Machine-learning estimates, not calculations

Compound & Method & Remark & Result \\
\hline
V$_{3}$B$_{2}$(100) (P4/mbm) deposited on Ta$_{3}$B$_{2}$(100) (P4/mbm) & ML-predicted r2SCAN+rVV10 & - & work of separation per unit area 5 J m-2 \\
Sb(0001) (R$\bar{3}$m) deposited on NiSb(10$\bar{1}$1) (P6$_{3}$/mmc) & ML-predicted r2SCAN+rVV10 & - & work of separation per unit area 1.2 J m-2 \\
Tl(10$\bar{1}$1) (P6$_{3}$/mmc) deposited on CuMnAs(100) (P4/nmm) & ML-predicted r2SCAN+rVV10 & - & work of separation per unit area 1.2 J m-2 \\
Hf(0001) on MgSiN$_{2}$(100) (β-NaFeO2 structure) & ML-predicted r2SCAN+rVV10 & this method failed its lab check & interface separation energy 2.7 J m-2 \\